Surrogate-model predictions

| compound | theory | remark | result |
|---|---|---|---|
| cubic FeNi3(100) on an α-Pt2Si(101) substrate | ML-estimated r²SCAN+rVV10 | - | work of separation (WoS) 3.37 J m⁻² |
| orthorhombic ZnGeN2(010) on a tetragonal CaMoO4(001) substrate | ML-estimated r²SCAN+rVV10 | - | work of separation (WoS) 1.7 J m⁻² |
| I4/mcm Zr2Si(001) on Cmcm TaB(010) | ML-estimated r²SCAN+rVV10 | - | work of separation (WoS) 5.35 J m⁻² |
| CaCu5-type ThIr5(10-10) on a TaN(10-10) [P-62m] substrate | ML-estimated r²SCAN+rVV10 | - | work of separation (WoS) 4.8 J m⁻² |
| rhombohedral RbSmO2(0001) on a rhombohedral SrNiF6(11-20) substrate | ML-estimated r²SCAN+rVV10 | - | work of separation (WoS) 1.25 J m⁻² |
| α-Pa(110) on a tetragonal RbAgO(110) substrate | ML-estimated r²SCAN+rVV10 | this method failed a lab check: work of separation | work of separation (WoS) 3.6 J m⁻² |
| cubic ScS(100) on a pyroxene-type BiGaO3(001) substrate | ML-estimated r²SCAN+rVV10 | this method failed a lab check: work of separation | work of separation (WoS) 1.28 J m⁻² |
| cubic BaS(100) on a rhombohedral RbDyO2(0001) substrate | ML-estimated r²SCAN+rVV10 | - | work of separation (WoS) 0.17 J m⁻² |
| Pm-3m Ni3Si(110) on I4/mcm Hf2Ge(112) | ML-estimated r²SCAN+rVV10 | - | work of separation (WoS) 4.4 J m⁻² |
| P21/m ZrSe3(001) on I4/mmm Ba4Sb2O(101) | ML-estimated r²SCAN+rVV10 | - | work of separation (WoS) 0.66 J m⁻² |
| hexagonal Nd(0001) on a hexagonal YCu5(10-10) substrate | ML-estimated r²SCAN+rVV10 | - | work of separation (WoS) 2.29 J m⁻² |
| interface between TiAl(101) and CaF2(110) (fluorite structure) | ML-estimated r²SCAN+rVV10 | this method failed a lab check: a work of adhesion's change between two substrates | interfacial cleavage energy 0.62 J m⁻² |
| cubic BaNbO3(100) on an orthorhombic PbZrO3(100) substrate | ML-estimated r²SCAN+rVV10 | this method failed a lab check: work of separation | work of separation (WoS) 1.32 J m⁻² |
| hexagonal Re(0001) on a C40 NbGe2(10-11) substrate | ML-estimated r²SCAN+rVV10 | - | work of separation (WoS) 3.81 J m⁻² |
| P4/mmm TiAl(110) on P42/mnm ZnSb2O6(100) | ML-estimated r²SCAN+rVV10 | this method failed a lab check: work of separation | work of separation (WoS) 3.79 J m⁻² |
| hexagonal Hf2S(0001) on a tetragonal Ni2B(101) substrate | ML-estimated r²SCAN+rVV10 | - | work of separation (WoS) 4.88 J m⁻² |
| Ta(110) on SrO-ended SrTiO3(001) (cubic perovskite structure) | ML-estimated r²SCAN+rVV10 | this method failed a lab check: a work of adhesion's change between two substrates | interfacial cleavage energy 1.63 J m⁻² |
| hexagonal YGa2(10-11) on a tetragonal CdSiAs2(110) substrate | ML-estimated r²SCAN+rVV10 | this method failed a lab check: work of separation | work of separation (WoS) 1.42 J m⁻² |
| cubic NbC(100) on an orthorhombic CsS(011) substrate | ML-estimated r²SCAN+rVV10 | this method failed a lab check: work of separation | work of separation (WoS) 0.38 J m⁻² |
| tetragonal Y2BiO2(001) on a tetragonal AgIn5Se8(001) substrate | ML-estimated r²SCAN+rVV10 | this method failed a lab check: work of separation | work of separation (WoS) 2.06 J m⁻² |
| orthorhombic Ag3Sn(001) on a hexagonal WC(11-20) substrate | ML-estimated r²SCAN+rVV10 | - | work of separation (WoS) 2.39 J m⁻² |
| β′-TaRu(101) on a tetragonal SnO2(100) substrate | ML-estimated r²SCAN+rVV10 | this method failed a lab check: work of separation | work of separation (WoS) 3.39 J m⁻² |
| cubic Ag2O(100) on a CaFe2O4-type SrY2O4(001) substrate | ML-estimated r²SCAN+rVV10 | - | work of separation (WoS) 1.42 J m⁻² |
| interface between Ti(0001) and OsO2(110) (rutile structure) | ML-estimated r²SCAN+rVV10 | this method has passed no lab check, and failed one on pairs that react | interfacial cleavage energy 6.44 J m⁻² |
| interface between Ga(010) and VB(111) (CrB structure) | ML-estimated r²SCAN+rVV10 | this method has passed no lab check, and failed one on pairs that react | interfacial cleavage energy 2.72 J m⁻² |
| rhombohedral HgIn(01-12) on an orthorhombic LaOS(201) substrate | ML-estimated r²SCAN+rVV10 | this method failed a lab check: work of separation | work of separation (WoS) 0.68 J m⁻² |
| fluorite-type HgF2(111) on a cubic Na2S(111) substrate | ML-estimated r²SCAN+rVV10 | - | work of separation (WoS) 0.78 J m⁻² |
| cubic Sr3SnO(100) on a hexagonal LaSeF(0001) substrate | ML-estimated r²SCAN+rVV10 | this method failed a lab check: work of separation | work of separation (WoS) 1.1 J m⁻² |
| tetragonal Pd4Se(110) on an orthorhombic V6Si5(110) substrate | ML-estimated r²SCAN+rVV10 | - | work of separation (WoS) 4.4 J m⁻² |
| hexagonal MoS2(0001) on an orthorhombic CoAsS(120) substrate | ML-estimated r²SCAN+rVV10 | - | work of separation (WoS) 0.34 J m⁻² |
| Pnma IrGe(001) on P-1 HfZrO4(001) [baddeleyite (001)] | ML-estimated r²SCAN+rVV10 | this method failed a lab check: work of separation | work of separation (WoS) 1.23 J m⁻² |
| tetragonal HfO2(001) on a spinel ZnAl2S4(100) substrate | ML-estimated r²SCAN+rVV10 | - | work of separation (WoS) 0.84 J m⁻² |